* amorphous SiO₂-Y₂O₃-Al₂O₃ (molar ratio 79.5:15.1:5.4): ML-r2SCAN+rVV10 (remark: a learned potential made the glass) density 3.1 g/cm³
* amorphous S₆₀W₄₀: ML-r2SCAN+rVV10 (remark: a learned potential made the glass) density 8.5 g/cm³
* amorphous B73Mo27 oxide: ML-r2SCAN+rVV10 (remark: a learned potential made the glass) density 3.0 g/cm³
* amorphous HfO₂/SiO₂-doped ZrO₂ (8 mol% HfO₂ and 2 mol% SiO₂): ML-r2SCAN+rVV10 (remark: a learned potential made the glass) density 5.8 g/cm³
* amorphous Co53B30Al17 oxide: ML-r2SCAN+rVV10 (remark: a learned potential made the glass) density 3.9 g/cm³
* amorphous W65Sr24Fe11: ML-DFT (r2SCAN) (remark: a learned potential made the glass) density 11.0 g/cm³
* amorphous HfO₂-TiO₂-SiO₂ (molar ratio 74:16:10): ML-r2SCAN+rVV10 (remark: a learned potential made the glass) density 7.9 g/cm³
* amorphous Co69Fe16B15: ML-DFT (r2SCAN) (remark: a learned potential made the glass) density 8.3 g/cm³
* amorphous Fe59Ti24Mg17 oxide: ML-r2SCAN+rVV10 (remark: a learned potential made the glass) density 4.5 g/cm³
* amorphous Fe₅₀Si₃₃Al₁₇: ML-DFT (r2SCAN) (remark: a learned potential made the glass) density 5.7 g/cm³
* amorphous Ni59Nb29Zr7Ti5 oxide: ML-r2SCAN+rVV10 (remark: a learned potential made the glass) density 5.2 g/cm³
* amorphous Co64Si36 oxide: ML-r2SCAN+rVV10 (remark: a learned potential made the glass) density 3.9 g/cm³
* amorphous Co₄₇B₃₂Ta₁₂Fe₉: ML-DFT (r2SCAN) (remark: a learned potential made the glass) density 9.7 g/cm³
* amorphous As₅₅Te₂₇S₁₂Ge₆: ML-r2SCAN+rVV10 (remark: a learned potential made the glass) density 4.8 g/cm³
* amorphous Al₂O₃-Ta₂O₅-TiO₂ (molar ratio 53.7:31.5:14.8): ML-r2SCAN+rVV10 (remark: a learned potential made the glass) density 5.3 g/cm³
* amorphous ZrO₂-Lu₂O₃ (molar ratio 79.5:20.5): ML-r2SCAN+rVV10 (remark: a learned potential made the glass) density 6.8 g/cm³